Estimates for ideal, clean interfaces

{"compound": "hexagonal cadmium(0001) on a TiAl3-type NbGa3(001) substrate", "method": "ML-r2SCAN+rVV10", "work per unit area to separate the interface into two free surfaces [J/m²]": 1.88}
{"compound": "rhodium silicide (110)/cadmium(0001) interface", "method": "ML-r2SCAN+rVV10", "remark": "this method has passed no lab check, and failed one on pairs that react", "reversible work per unit area to separate the interface into two free surfaces [J/m²]": 1.56}
{"compound": "Pnma TiB(001) on Fm-3m Tl2PtCl6(100)", "method": "ML-r2SCAN+rVV10", "remark": "this method failed a lab check: work of separation", "work per unit area to separate the interface into two free surfaces [J/m²]": 1.8}
{"compound": "monoclinic niobium diantimonide (001) on an orthorhombic CaAg(111) substrate", "method": "ML-r2SCAN+rVV10", "work per unit area to separate the interface into two free surfaces [J/m²]": 1.92}
{"compound": "cubic HoTl(111) on a cubic LaRu2(111) substrate", "method": "ML-r2SCAN+rVV10", "work per unit area to separate the interface into two free surfaces [J/m²]": 2.84}
{"compound": "I4/mcm Ir3Si(110) on Fm-3m Al(111)", "method": "ML-r2SCAN+rVV10", "work per unit area to separate the interface into two free surfaces [J/m²]": 5.51}
{"compound": "tetragonal tetrapalladium sulfide (100) on an orthorhombic zirconium monosilicide (001) substrate", "method": "ML-r2SCAN+rVV10", "work per unit area to separate the interface into two free surfaces [J/m²]": 4.28}
{"compound": "rutile-structured germanium dioxide (100)/beryllium(0001) interface", "method": "ML-r2SCAN+rVV10", "remark": "this method failed a lab check: a work of adhesion's change between two substrates", "reversible work per unit area to separate the interface into two free surfaces [J/m²]": 1.01}
{"compound": "face-centered cubic palladium(110) on an orthorhombic calcium stannate (001) substrate", "method": "ML-r2SCAN+rVV10", "remark": "this method failed a lab check: work of separation", "work per unit area to separate the interface into two free surfaces [J/m²]": 1.85}
{"compound": "body-centered cubic niobium(100) on an A15 Nb3Te(100) substrate", "method": "ML-r2SCAN+rVV10", "work per unit area to separate the interface into two free surfaces [J/m²]": 4.29}
{"compound": "Pm-3n Mo3Si(100) on P-3m1 MgBe2N2(0001)", "method": "ML-r2SCAN+rVV10", "remark": "this method failed a lab check: work of separation", "work per unit area to separate the interface into two free surfaces [J/m²]": 1.46}
{"compound": "cubic ZrRu(110) on a hexagonal Pt2Si3(0001) substrate", "method": "ML-r2SCAN+rVV10", "work per unit area to separate the interface into two free surfaces [J/m²]": 3.85}
{"compound": "delafossite PtCoO2(0001) on a hexagonal tungsten carbide (11-20) substrate", "method": "ML-r2SCAN+rVV10", "work per unit area to separate the interface into two free surfaces [J/m²]": 6.36}
{"compound": "hexagonal Ta2AlC(0001) on a cubic strontium selenide (100) substrate", "method": "ML-r2SCAN+rVV10", "remark": "this method failed a lab check: work of separation", "work per unit area to separate the interface into two free surfaces [J/m²]": 1.24}
{"compound": "P63/mmc Re(0001) on R-3m LaSb5O12(10-14)", "method": "ML-r2SCAN+rVV10", "remark": "this method failed a lab check: work of separation", "work per unit area to separate the interface into two free surfaces [J/m²]": 2.46}
{"compound": "cubic rubidium sulfide (110) on a rhombohedral lanthanum aluminate (01-12) substrate", "method": "ML-r2SCAN+rVV10", "work per unit area to separate the interface into two free surfaces [J/m²]": 1.03}
{"compound": "tetragonal zinc germanium arsenide (101) on a tetragonal magnesium fluoride (110) substrate", "method": "ML-r2SCAN+rVV10", "work per unit area to separate the interface into two free surfaces [J/m²]": 0.24}
{"compound": "MgCu2-type ZrW2(110) on a body-centered cubic sodium(110) substrate", "method": "ML-r2SCAN+rVV10", "work per unit area to separate the interface into two free surfaces [J/m²]": 1.52}
{"compound": "Sr(111) on RuO2(110) (rutile structure)", "method": "ML-r2SCAN+rVV10", "remark": "this method has passed no lab check, and failed one on pairs that react", "reversible work per unit area to separate the interface into two free surfaces [J/m²]": 3.36}
{"compound": "Fm-3m PrN(100) on P4/nmm CaHCl(001)", "method": "ML-r2SCAN+rVV10", "work per unit area to separate the interface into two free surfaces [J/m²]": 0.51}
{"compound": "orthorhombic Sr3Sn2O7(100) on an orthorhombic strontium pyrotantalate (010) substrate", "method": "ML-r2SCAN+rVV10", "work per unit area to separate the interface into two free surfaces [J/m²]": 0.77}
{"compound": "P6/mmm HfB2(0001) on F-43m GaAs(110)", "method": "ML-r2SCAN+rVV10", "remark": "this method failed a lab check: work of separation", "work per unit area to separate the interface into two free surfaces [J/m²]": 3}
{"compound": "cubic lutetium titanate (100) on a cubic yttrium dititanate (100) substrate", "method": "ML-r2SCAN+rVV10", "work per unit area to separate the interface into two free surfaces [J/m²]": 1.72}
{"compound": "Mo-terminated strontium molybdate(IV) (001)/aluminum(001) interface", "method": "ML-r2SCAN+rVV10", "remark": "this method has passed no lab check, and failed one on pairs that react", "reversible work per unit area to separate the interface into two free surfaces [J/m²]": 2}